Machine-learning estimates, not calculations

crystal	theory	remark	work of separation [J/m²]
FePt (001) [P4/mmm]/PtS (101) [P4₂/mmc]	estimated r2SCAN+rVV10	this method failed a lab check: work of separation	2.8
TiN (100) [Fm3̄m]/CdTe (110) [F4̄3m]	estimated r2SCAN+rVV10	this method failed a lab check: work of separation	0.4
Pd (100) [Fm3̄m]/NiGe (001) [Pnma]	estimated r2SCAN+rVV10	-	3.6
HfB₂ (101̄1) [P6/mmm]/ScAl₃ (110) [Pm3̄m]	estimated r2SCAN+rVV10	-	3